Estimates for ideal, clean interfaces

formula, functional, remark, work of separation (WoS) [J/m2]
ilmenite-type CaSnO3(10-14)/RbIO3(11-20), ML-predicted r²SCAN+rVV10, -, 0.88
P63/mcm Ti5Si3(10-11) on Fd-3m LaRh2(110), ML-predicted r²SCAN+rVV10, -, 4.13
Fm-3m Ag(111) on Pm-3m BaMoO3(100), ML-predicted r²SCAN+rVV10, -, 1.26
Fm-3m Rh2P(110) on Pna21 ZnGeN2(010), ML-predicted r²SCAN+rVV10, this method failed a lab check: work of separation, 2.19
Fe(100)/NdMg2(100), ML-predicted r²SCAN+rVV10, -, 2.77
I41md NbP(101) on I4/mmm Mn2Au(001), ML-predicted r²SCAN+rVV10, -, 3.35
RbSmO2(0001)/RbN3(100), ML-predicted r²SCAN+rVV10, -, 0.35
Pnma Co2Si(001) on P4/mmm FePt(100), ML-predicted r²SCAN+rVV10, -, 5.21